Surrogate-model predictions

4H-SiC, Ge_Si-Se_C pair
functional: estimated HSE06 hybrid DFT
binding energy Eb for (Ge_Si–Se_C)⁺ formed from Ge_Si⁰ + Se_C⁺ (positive means attraction): -0.05 eV

diamond (C), Au_C-Be_C pair
functional: ML-predicted HSE06 hybrid DFT
remark: shallow levels aren't counted
(2−/3−) defect level above the top of the valence band: 5.04 eV

rutile (TiO₂), P_Ti-Feᵢ pair
functional: ML-HSE06 hybrid DFT
remark: shallow levels aren't counted
(3+/2+) defect level below the bottom of the conduction band: 1.38 eV

theta-Al₂O₃, V_Al-Kᵢ pair
functional: ML-estimated HSE06 hybrid DFT
remark: shallow levels aren't counted
(−/2−) defect level above the top of the valence band: 1.83 eV

HfSiO4 (I41/amd), Ba on Hf's site next to P on Si's site
functional: ML-estimated HSE06 hybrid DFT
binding energy Eb for (Ba_Hf–P_Si)⁵⁻ formed from Ba_Hf²⁻ + P_Si³⁻ (positive means attraction): -1.19 eV

monoclinic HfO₂ (P2₁/c, no. 14), B_Hf-Si_Hf pair
functional: estimated HSE06 hybrid DFT
remark: shallow levels aren't counted
(−/3−) defect level above the top of the valence band: 5.04 eV

monoclinic ZrO₂, Ta_Zr-Ti_Zr pair
functional: ML-estimated HSE06 hybrid DFT
binding energy Eb for Fermi energy at the conduction band edge (positive means attraction): 0.06 eV

α-GaN, K_Ga-Na_Ga pair
functional: surrogate HSE06 hybrid DFT
binding energy Eb for (K_Ga–Na_Ga)⁺ formed from K_Ga⁺ + Na_Ga⁰ (positive means attraction): 1.81 eV

Cd1 Te1 (F4̄3m, no. 216), migration of the P interstitial, zinc-blende, +1 charge state
functional: ML-r2SCAN meta-GGA
migration barrier: 0.62 eV

hexagonal La₂O₃, Al_La-Se_O pair
functional: ML-predicted HSE06 hybrid DFT
binding energy Eb for (Al_La–Se_O)⁶⁺ formed from Al_La⁰ + Se_O⁶⁺ (positive means attraction): 1.98 eV

quartz (SiO₂) (P3₂21, no. 154), Li_Si-Sn_Si pair
functional: ML-HSE06 hybrid DFT
remark: shallow levels aren't counted
(+/0) defect level below the bottom of the conduction band: 6.05 eV

Ga1 In1 O4 Zn1 (P2/m, no. 10), Cd_Ga-Sc_Ga pair, ordered alloy
functional: ML-estimated HSE06 hybrid DFT
binding energy Eb for (Cd_Ga–Sc_Ga)⁰ formed from Cd_Ga⁰ + Sc_Ga⁰ (positive means attraction): 0.07 eV

TaN (P-6m2), Sb migration by the vacancy mechanism, WC-type, on Ta's site, paired with a vacancy of Ta
functional: estimated r2SCAN meta-GGA
migration barrier: 3.56 eV

c-BN, Mg_B-Mn_B pair
functional: ML-estimated HSE06 hybrid DFT
binding energy Eb for Fermi energy at the valence band edge (positive means attraction): 1.16 eV

α-quartz GeO₂ (P3₁21, no. 152), Sc_Ge-Y_Ge pair
functional: estimated HSE06 hybrid DFT
remark: shallow levels aren't counted
(−/2−) defect level above the top of the valence band: 3.15 eV

ordered Hf₀.₅Zr₀.₅O₂ (Pc, no. 7), Be_Hf-Ga_Hf pair, ordered alloy
functional: estimated HSE06 hybrid DFT
binding energy Eb for (Be_Hf–Ga_Hf)⁰ formed from Be_Hf⁺ + Ga_Hf⁻ (positive means attraction): 1.19 eV

bixbyite Y₂O₃, Al_Y-Cuᵢ pair
functional: ML-HSE06 hybrid DFT
binding energy Eb for (Al_Y–Cuᵢ)²⁺ formed from Al_Y⁰ + Cuᵢ²⁺ (positive means attraction): 0.92 eV

diamond cubic Si (Fd3̄m, no. 227), Pd_Si-Clᵢ pair
functional: ML-estimated HSE06 hybrid DFT
binding energy Eb for neutral defects (positive means attraction): 1.47 eV

Ga1 P1 (F4̄3m, no. 216), migration of the C_P–V_P pair, zinc-blende, +2 charge state
functional: ML-predicted r2SCAN meta-GGA
migration barrier: 2.37 eV

Ge (Fd3̄m, no. 227), migration of the Sb_Ge–V_Ge pair, diamond-cubic, -2 charge state
functional: ML-predicted r2SCAN meta-GGA
migration barrier: 0.93 eV

β-Si3N4 (P63/m), Hf on Si's site next to Y on Si's site
functional: ML-HSE06 hybrid DFT
remark: shallow levels aren't counted
(−/2−) defect level above the top of the valence band: 5.02 eV

GaSb-I, Ga_Sb-Ti_Ga pair
functional: estimated HSE06 hybrid DFT
remark: shallow levels aren't counted
(0/−) defect level above the top of the valence band: 0.03 eV

2H-AlN, Se_N-Kᵢ pair
functional: ML-HSE06 hybrid DFT
binding energy Eb for (Se_N–Kᵢ)²⁺ formed from Se_N⁺ + Kᵢ⁺ (positive means attraction): -0.45 eV

F1 O1 Y1 (R3̄m, no. 166), migration of the Zr_Y–V_Y pair, rhombohedral, -2 charge state
functional: estimated HSE06 hybrid DFT
migration barrier: 3.25 eV

zinc-blende GaAs (F4̄3m, no. 216), As_Ga-F_As pair
functional: ML-predicted HSE06 hybrid DFT
binding energy Eb for (As_Ga–F_As)⁰ formed from As_Ga⁰ + F_As⁰ (positive means attraction): 2.06 eV

wurtzite ZnO, Ag_Zn-Re_Zn pair
functional: surrogate HSE06 hybrid DFT
binding energy Eb for (Ag_Zn–Re_Zn)⁰ formed from Ag_Zn⁻ + Re_Zn⁺ (positive means attraction): 0.66 eV